Estimated by a model fitted to DFT

estimated r2SCAN gives W atom at an interstitial site [+6] in HfO2 (monoclinic) a long-range migration barrier of 2.45 eV.